SrSn0.75Ge0.25O3/AgNbO3 heterojunction, (001) orientation, at the in-plane lattice constant of KTaO3 | an ML model of a dielectric-dependent hybrid + SOC (remark: this method failed a lab check) | band offset CBM(AgNbO3) − CBM(SrSn0.75Ge0.25O3): -0.57 eV
F-doped Cu at 450 K | ML-r²SCAN | grain boundary segregation free energy: -0.99 eV